Surrogate-model predictions

Compound & Functional & Remark & Result \\
\hline
Pmn2_1 Cu2CdSiS4 (110)/P4/mmm K2PtCl4 (111) & estimated r2SCAN+rVV10 & - & work of separation per unit area 0.25 J/m2 \\
Pnma IrGe (011)/Fm-3m Pd (111) & estimated r2SCAN+rVV10 & - & work of separation per unit area 3.29 J/m2 \\
NiAl(110) on N-ended Ti3AlN(111) (antiperovskite structure) & estimated r2SCAN+rVV10 & this method has passed no lab check, and failed one on pairs that react & interface separation energy 2.76 J/m2 \\
Fm-3m PtIn2 (110)/P4_2/mnm SnO2 (110) & estimated r2SCAN+rVV10 & this method failed a lab check: work of separation & work of separation per unit area 1.36 J/m2 \\
I-4 Cu2ZnGeTe4(100) on I-4 ZnIn2Se4(100) & estimated r2SCAN+rVV10 & - & work of separation per unit area 1.02 J/m2 \\
R3m MoS2 (0001)/R3c BiAlO3 (11-20) & estimated r2SCAN+rVV10 & - & work of separation per unit area 0.41 J/m2 \\
Cmcm CaSO4(010) on Fm-3m Na2Se(110) & estimated r2SCAN+rVV10 & - & work of separation per unit area 0.39 J/m2 \\
Fm-3m TiN (100)/Pnma BaH2 (001) & estimated r2SCAN+rVV10 & this method failed a lab check: work of separation & work of separation per unit area 0.76 J/m2 \\